{"compound": "S2O5F2", "space_group": "P-421c", "method": "ML-r2SCAN meta-GGA", "estimated band gap volume deformation potential [eV]": -0.45}
{"compound": "ordered La2SbTe0.5S0.5", "space_group": "#74", "method": "ML-r2SCAN+rVV10", "density [g/cm^3]": 6.19}
{"compound": "Y6Sn3N2", "space_group": "#139", "method": "ML-r2SCAN meta-GGA", "density [g/cm^3]": 5.62}
{"compound": "MgAl12O19", "space_group": "#186", "method": "ML-r2SCAN meta-GGA", "vibrational Helmholtz free energy at 100 K [meV atom⁻¹]": 91.5}